Approximate values from a learned model.

When LaPd₅ on a Si(111) substrate is calculated with ML-r2SCAN with HSE06 band edges (remark: this method failed a lab check), the electron injection barrier is 0.61 eV.

We ran ML-r2SCAN with HSE06 band edges on Au₂Bi on a Ge(111) substrate (remark: this method failed a lab check) and found that its electron injection barrier is 0.66 eV.

When TiSi on ZnO(10-10) is calculated with ML-r2SCAN with HSE06 band edges (remark: this method failed a lab check), the electron injection barrier is -0.17 eV.

We ran ML-r2SCAN with HSE06 band edges on TiS on a β-Ga₂O₃(001) substrate (remark: this method failed a lab check) and found that its electron injection barrier is -0.11 eV.